A fitted model's guesses (not first-principles results):

According to ML-r²SCAN, HfNi6Ga6 (Immm) has an average interband ε₂ between 800 and 2500 nm of 46.0.

According to ML-r2SCAN+rVV10, Ge2O3(TeO4) (P4/nnc) has a band-gap shift per unit pressure of 66 meV/GPa.

At the ML-r²SCAN level, Co3NiSe14S4 (Imm2) shows a C11 of 66 GPa.

According to ML-r2SCAN+U, CuNiO2 (Cmmm) has a maximum local moment m_max of 1.65 Bohr magnetons.